Machine-learning estimates, not calculations

compound  method  remark  work of separation [J/m²]
rutile RuO$_{2}$(101) covered by fcc Au(110)  ML-r2SCAN+rVV10  -  1.1
zinc-blende AlSb(110) covered by L12 Ni$_{3}$Si(110)  ML-r2SCAN+rVV10  this method failed a lab check: work of separation  3.1
P63/mcm Sc5Ge3(10-10) on P63/m Si3N4(10-10)  ML-r2SCAN+rVV10  this method failed a lab check: work of separation  3.8
Fd-3m ZnFe2O4(100) on Pnnm FeSe2(101)  ML-r2SCAN+rVV10  -  1.6